# Learned estimates of DFT results for possibly hypothetical materials (not calculations)

ML-HSE06 gives La0.52Si0.27Mg0.16Ti0.05O1.09N0.33 glass (remark: a learned potential made the glass) a predicted bandgap with tail states of 3.89 eV.
ML-r²SCAN predicts that amorphous Si50Sc50 oxynitride with 22% N (remark: a learned potential made the glass) has a predicted bandgap with tail states of 3.33 eV.
ML-HSE06 gives SiO2-Ta2O5-Y2O3 glass (30.9 mol% Ta2O5 and 3.4 mol% Y2O3, balance SiO2) (remark: a learned potential made the glass) a predicted bandgap with tail states of 5.04 eV.
ML-r²SCAN+D3 gives Se43As35Ge16S6 glass (remark: a learned potential made the glass) a predicted electronic gap not counting tail states of 1.63 eV.
ML-r²SCAN gives Ta0.49Si0.37Mg0.14O1.05N0.7 glass (remark: a learned potential made the glass) a predicted bandgap with tail states of 2.46 eV.
ML-HSE06 gives Y0.56Si0.44O1.21N0.34 glass (remark: a learned potential made the glass) a predicted bandgap with tail states of 4.45 eV.
ML-HSE06 gives amorphous Se55Y37La8 oxide (remark: a learned potential made the glass) a predicted bandgap with tail states of 4.64 eV.
ML-HSE06 gives amorphous S32Ge6Se62 (remark: a learned potential made the glass) a predicted electronic gap not counting tail states of 2.55 eV.
ML-HSE06 gives Se56Ge28Te16 glass (remark: a learned potential made the glass) a predicted electronic gap not counting tail states of 2.00 eV.
ML-r²SCAN+D3 predicts that Se40Te34Si16Sb10 glass (remark: a learned potential made the glass) has a predicted electronic gap not counting tail states of 1.40 eV.
ML-r²SCAN gives GaO1.39N0.07 glass (remark: a learned potential made the glass) a predicted bandgap with tail states of 2.88 eV.
ML-r²SCAN+D3 predicts that amorphous Si23Te77 (remark: a learned potential made the glass) has a predicted electronic gap not counting tail states of 1.20 eV.